Machine-learning estimates, not calculations

According to estimated HSE06, the 1NN complex of one Bi atom in place of a host C atom with a single F atom replacing C in 4H-SiC has a complex binding energy with E_F at the conduction band's bottom of 1.93 eV. At the ML-predicted HSE06 level, In on the Hf sublattice next to Y at a site normally held by Hf in monoclinic HfO2 shows an association energy for In_Hf(0) + Y_Hf(0) → In_Hf–Y_Hf(0) of 1.06 eV. According to ML-HSE06, Ca substituting for In next to Si substituting for Zn in crystalline InGaZnO4, with Ga and Zn ordered in rows has a charge-neutral pair binding energy of 3.27 eV. According to ML-predicted HSE06, Na on Ga's site next to interstitial Cl in wurtzite GaN has a binding energy with pair and constituents neutral of 3.36 eV.